Estimates, from a fitted model

ML-estimated thermal conductivity [W/(m K)]
SnTe₃Cr: 1.2
NiBi₂O₄: 2.0
LiY₀.₇₇Lu₀.₂₃F₄: 4.4
chalcopyrite BeGeAs₂: 36
TeCoP: 10
Eu₃Co₅O₁₂ (Ia3̄d, no. 230): 5.9
Ho3Cd2Sb3Te2O18: 1.5
Tl₃AlS₆: 0.58
H₂TiS₃: 2.6
Zr₀.₁₃Ti₀.₈₇CoSb: 14
ZrSnO₄: 12
HfO₆Si₂: 7.5
HoNaSb₂: 13
Li₂GeSe₃: 2.3
YbCa₂Bi₂: 1.6
Si₂Rh: 42
Ba4La3GdO10: 1.0
Ba₂La₉DyNb₄O₂₇: 1.0
CrGeP3: 6.4
KAgPF7: 0.66
Sc₂In₃Sb₂As₃: 2.0
MoS0.71Se1.29: 28
Na₂ZrSO₆: 2.4
Lu₃SnI₁₁: 0.55
NbFeTe₄ (I4₁/amd, no. 141): 2.0
KCdSb: 1.6
CuSbSeCl₂: 0.9
EuCu₂Se₂: 1.5
InAs₀.₈₄Bi₀.₁₆: 4.0
Zn2SiSnAs4: 4.2
HgSb₄Te₃S₄: 0.60
DySbS2O: 2.0